Surrogate-model predictions for materials that may not exist (not first-principles results):

| Formula | Space group | System | Functional | Remark | Result |
|---|---|---|---|---|---|
| Ta₄O₅ | Cmc2₁, no. 36 | - | ML-r2SCAN+rVV10 | - | formation energy from the elements -2.50 eV atom⁻¹ |
| Al₂GeSiTe₆ | P1, no. 1 | - | ML-r2SCAN+rVV10 | - | shear modulus 13.6 GPa |
| Rb3K2PuO6 | C2/m | - | ML-r2SCAN+U | - | estimated band-gap energy 2.42 eV |
| ZnCO₃·5H₂O | P2₁/c, no. 14 | - | ML-r2SCAN+U and HSE06 | - | ε∞ 2.32 |
| Ti₂TlRh | Fm3̄m, no. 225 | (110) surface | ML-RPBE | - | RPBE-calculated oxygen adsorption energy ΔE_O* -2.28 eV |
| Rb3Mo10O30 | C2/m | - | ML-r2SCAN+U | - | formation energy from the elements -2.05 eV atom⁻¹ |
| GeSb₄Po₇ | P3̄m1, no. 164 | - | ML-r2SCAN+rVV10 | - | shear modulus 22.4 GPa |
| VFe₃Si₄O₁₅ | P2₁/c, no. 14 | - | ML-r2SCAN+U | - | valence-band hole effective mass 5.7 m0 |
| NaCuS2 | C2/m | - | ML-r²SCAN | - | estimated band-gap energy 0.18 eV |
| amorphous Y₀.₅₃Hf₀.₂₈Ti₀.₁₉O₁.₇₃₅ | - | - | ML-r2SCAN+rVV10 | a learned potential made the glass | formation energy per atom -3.75 eV atom⁻¹ |
| CaAs₂O₆ | P3̄1m, no. 162 | - | ML-HSE06, on the structure from r2SCAN | - | high-frequency dielectric constant (HSE06) 3.22 |
| LaMg6 | Pnma | (011) surface | ML-r²SCAN | - | H₂O adsorption energy (r2SCAN) -0.87 eV |